Estimates, from a fitted model

Columns: ML-estimated cell parameter c [angstroms]; ML-estimated Debye temperature [K]; ML-estimated Young's modulus E [gigapascals]; ML-estimated thermal conductivity κ [W m⁻¹ K⁻¹]; ML-estimated point of fusion [K]
Tl2Si3N4O3 (P-421m, #113): 6.33 337 92 4.2 1200
CaV2Al5 (I4/mmm): 7.55 556 171 7.7 1600
Zn0.8Fe0.2S (P63mc): 7.82 326 80 4.3 1600